Every entry in this file is a machine-learned estimate of what the listed functional would return, not a calculated or measured result. Some random noise has been added.

The entry for a S(Ge)-Fᵢ pair in zinc blende SiGe (ordered mixed crystal) records the surrogate hybrid DFT (HSE06) binding energy (positive if they attract) (between neutral defects) as about 2.24 eV.
The surrogate DFT (r2SCAN) result for the film-substrate work of separation (including relaxation, with the impurity remaining on the surface where it is more stable) of the interface between Re(0001) and TaN-terminated TaN(11-21) (ε-TaN type) containing 12.4 atoms of sulfur per square nanometre (remark: not checked against measurements) is 1.3 J/m2.
Note on a tin–iron defect pair (Sn_{Si}–Fe_{Si}) in zinc-blende SiGe (an ordered alloy): pairing energy (neutral pair from neutral constituents, positive if bound) with surrogate hybrid DFT (HSE06) is 0.15 eV.
The table lists the surrogate r2SCAN+rVV10 relaxed work of separation for the Pd(001)/wurtzite-type ZnO(10-10) interface with a sheet density of 1.2e15 hydrogen atoms per cm² (remark: this method failed a lab check: a work of adhesion's change between two substrates) as 1.5 J/m2.
The surrogate hybrid DFT (HSE06) result for the binding energy (positive if they attract) (between neutral defects) of a complex of substitutional Ca on the Ge site and a Zr interstitial in α-quartz GeO2 (P3121, no. 152) is 8.1 eV.
Entry for substitutional indium on the Ge site placed at the Os-on-Ge(001) interface (remark: an idealized interface): surrogate DFT (r2SCAN) solute segregation energy (energy with the dopant at its preferred interface site less that with it in the semiconductor) = -1.0 eV.
Surrogate DFT (r2SCAN) relaxed work of separation (impurity left on the energetically preferred surface) for a film of Cu(001) on C-terminated tungsten carbide-type WC(0001) with magnesium at 7.8 atoms per nm² at the interface (remark: not checked against measurements): 2.00 J/m2.
For the binding energy (positive if they attract) (between neutral defects) for Mg on Si's site next to Sc on Ge's site in zinc-blende SiGe (F-43m, an ordered alloy), the surrogate hybrid DFT (HSE06) value is 1.8 eV.
The surrogate hybrid DFT (HSE06) prediction for the pair binding energy (neutral defects, positive if bound) of a Pt dopant on a Si site complexed with Pt in an interstitial position in zinc-blende silicon carbide is 2.75 eV.
For the association energy (energy released on pairing) for neutral pair from neutral constituents of a defect pair of a substitutional S dopant and a Co interstitial defect in Ge, surrogate hybrid DFT (HSE06) yields 1.6 eV.
In the case of Y on Si's site next to interstitial O in diamond cubic Si (Fd-3m), the pair binding energy (isolated defects minus complex) for neutral pair from neutral constituents from surrogate hybrid DFT (HSE06) is about 1.74 eV.
For lithium at an interstitial site adjacent to an yttrium vacancy in cubic Y2O3, we find the surrogate hybrid DFT (HSE06) pairing energy (isolated defects minus complex) for neutral pair from neutral constituents to be 5.7 eV.
For reference, the surrogate hybrid DFT (HSE06) pair binding energy (neutral pair from neutral constituents, positive means attraction) for Ba on Ge's site next to interstitial Na in diamond-cubic Ge (Fd-3m) is 1.7 eV.
